ML-r2SCAN meta-GGA predicts that tetragonal ordered OsGe$_{0.5}$Sn$_{0.5}$ (space group #139) has a B$_{0}$ of 220 GPa.
ML-HSE06 hybrid DFT predicts that monoclinic Na$_{2}$Pa$_{2}$SnGeO$_{10}$ (space group #15) has a predicted bandgap of 4.99 eV.
ML-r2SCAN meta-GGA predicts that the (101) surface of ZnS (space group P42/mmc) has an E$_{vac}$ − E$_{VBM}$ of 6.25 eV.
ML-r2SCAN meta-GGA gives paired Ni-on-Fe and Fe-on-Ni antisites in hexagonal FeNi$_{5}$ (space group #191) (charge: 0) a defect formation energy E$_{form}$ of a closely spaced antisite pair of 0.22 eV.